crystal	space group	case	method	ionization potential [eV]
Cs3WF8	I-42m	(001) surface, from the bulk band edges	ML-r2SCAN+U	4.1
monoclinic Li₃Mn₂SbO₆(101̄) slab	C2/m, No. 12	from the bulk band edges	ML-hybrid DFT (HSE06)	5.1
rhombohedral HgPb₄S₅(112̄0) slab	R3m, No. 160	from the bulk band edges	ML-hybrid DFT (HSE06)	5.0
monoclinic PdP₂O₇(101̄) slab	P2₁/c, No. 14	from the bulk band edges	ML-r2SCAN+U	8.7